A fitted model's guesses for known or invented materials (not first-principles results).

Compound, Method, Free energy of segregation to grain boundaries [eV]
K in the Ta matrix (T = 750 K), ML-r²SCAN, -1.7